This document contains no calculations or measurements, only machine-learned estimates of what each named method would give. Some random noise has been added.

Going by ML-estimated r2SCAN, the dopant segregation energy (best interface site relative to the semiconductor interior, negative if the interface is preferred) for the Mg_Si substitutional defect at the interface between amorphous Ta0.8B0.2O2.3 and Si3Ge(001) (remark: an idealized interface; a learned potential made the glass) should be -2.7 eV.
Based on ML-estimated r2SCAN+rVV10, the impurity-modified work of separation for a layer of Cu(111) on a substrate of Fe2P-type Pd2Si(0001) with B at a dose of 5.5e14 cm^-2 sandwiched between them (remark: this method has passed no lab check, and failed one on pairs that react) is estimated at 3.3 J/m².
This section concerns Sn-ended Zr2SnC(0001) (211 MAX structure) coated with Fe(110), with Ti impurities at 4.4e14 cm⁻² at the boundary (remark: not checked against measurements), whose relaxed work of separation (cost per unit area of detaching the film, with the impurity on the more favourable face) in ML-estimated r2SCAN is 2.1 J/m².
Here the minimum segregation energy (interface minus semiconductor interior, at the most favourable site) for the Ga-on-Si substitution at the interface of V3Pd on Si(111) (remark: an idealized interface) is given by ML-estimated r2SCAN as about -0.88 eV.
Density functional theory with ML-estimated HSE06 puts the complex binding energy (sum of the two neutral formation energies minus that of the neutral pair) for LaAlO3 with Y occupying one La site sitting right next to Ga on the La sublattice at 0.12 eV.
Checked the ML-estimated r2SCAN+rVV10 relaxed interfacial work of separation for Rh(111) on rock salt-type MgO(110) with Si at 12.1 atoms per nm² trapped beneath the film (remark: this method failed a lab check: a work of adhesion's change between two substrates) and got 2.34 J/m2.
Modelling Ag(111) on baddeleyite-type ZrO2(-111) with Cl at a dose of 9.8e14 cm^-2 trapped beneath the film (remark: not checked against measurements) with ML-estimated r2SCAN, one finds that the relaxed separation work is 0.30 J/m2.
For the pair binding energy (neutral charge states, negative if unbound) for the P-on-La substitution and one F atom in an interstitial position in adjacent positions in the hexagonal La2O3 lattice, the ML-estimated HSE06 value is 3.8 eV.
When a cluster of one Se and three B substituted next to a vacancy in germanium (remark: all defects neutral) is treated with ML-estimated HSE06, the total cluster binding energy is about 2.9 eV.
